According to ML-r²SCAN, Zr₆Ge₂N [C2/m] has an imaginary part of the dielectric function at 633 nm of 20.4. According to ML-r²SCAN, N₄AgAl₃ [P-4] has an imaginary part of the dielectric function at 633 nm of 2.2. At the ML-r²SCAN level, ordered Ba₀.₅Ca₀.₅Pd [Pmc2₁] shows an imaginary part of the dielectric function at 633 nm of 11.4. At the ML-r²SCAN level, Y3PdAl3 [Imm2] shows an imaginary part of the dielectric function at 633 nm of 13.8.